Surrogate-model predictions

ML-estimated DFT (r2SCAN) gives As(i) migration in corundum Al2O3 (+3 charge state) a migration barrier of 3.05 eV.

ML-DFT (r2SCAN) gives B(i) migration in bixbyite Y2O3 (+3 charge state) a migration barrier of 2 eV.